Crystal, Functional, Remark, Young's modulus [GPa]
Te49In39Se12 glass, ML-r2SCAN+rVV10, a learned potential made the glass, 28
amorphous Ge25As16In39Si20, ML-r2SCAN+rVV10, a learned potential made the glass, 59
Sn52Se43Te5 glass, ML-r2SCAN+rVV10, a learned potential made the glass, 28
Si0.88B0.12O1.36N0.38 glass, ML-r2SCAN+rVV10, a learned potential made the glass, 90
"SiO2–Na2O–P2O5–BaO glass (80.7 mol% SiO2, 10.8 mol% Na2O, 2.8 mol% P2O5, 5.7 mol% BaO)", ML-r2SCAN+rVV10, a learned potential made the glass, 53
ZnO-SiO2-Ga2O3 glass (molar ratio 81.1:13.7:5.3), ML-r2SCAN+rVV10, a learned potential made the glass, 88
non-crystalline Co52B38W10, ML-r²SCAN, a learned potential made the glass; the modulus is about 15% above a fully relaxed glass's, 232
Te42Si38Ge20 glass, ML-r2SCAN+rVV10, a learned potential made the glass, 37
amorphous Co63B33Cr4, ML-r²SCAN, a learned potential made the glass; the modulus is about 15% above a fully relaxed glass's, 211
amorphous Si23Nb9Te41S27, ML-r2SCAN+rVV10, a learned potential made the glass, 18
amorphous Ti89Sc11 oxide, ML-r2SCAN+rVV10, a learned potential made the glass, 126
Te36Al33Ga31 glass, ML-r2SCAN+rVV10, a learned potential made the glass, 51